Estimates, from a fitted model

Columns: ML-estimated Poisson's ratio σ; ML-estimated average volume per atom [Å³ per atom]; ML-estimated Young's modulus [gigapascals]
Zr0.3La0.7C0.96: 0.27, 18.4, 137
Ca6HoV7O25: 0.30, 13.8, 96